InAlN2 [I-42d, no. 122], carbon replacing nitrogen (C_N) / ML-r2SCAN with HSE06 band edges (remark: further charges may be stable) / transition level above valence band (0/-1): 1.46 eV
Nb3Ir3C2 [P-6m2, no. 187], (0001) surface plane / ML-r2SCAN meta-GGA / surface energy: 2.04 J/m²
amorphous CaZnO2–4H-SiC interface / ML-r2SCAN with hybrid band edges (remark: a learned potential made the glass; this method failed a lab check) / electron barrier: -1.25 eV
Pr2Ba2Zn15 [Cm, no. 8] / ML-r2SCAN meta-GGA / bulk modulus: 59 GPa